# Neural-network predictions for real and hypothetical materials (not calculations)

Formula & Functional & Remark & Electron barrier [eV] \\
\hline
Au(111)/1L-GaSe junction & ML-r2SCAN+rVV10 with HSE06 band edges & this method failed a lab check & 1.0 \\